## interface of GaAsSb (68.75% Sb) with In0.125Ga0.875As0.9375P0.0625 (substrate: GaAs(001))
ML-HSE06 + SOC results
remark: this method failed a lab check
E_v(GaAs0.3125Sb0.6875) - E_v(In0.125Ga0.875As0.9375P0.0625): 0.84 eV

## interface of InAlAs (62.5% In) with AlAsSb (81.25% Sb) (substrate: AlSb(110))
ML-HSE06 + SOC results
remark: this method failed a lab check
E_c(AlAs0.1875Sb0.8125) - E_c(In0.625Al0.375As): 1.11 eV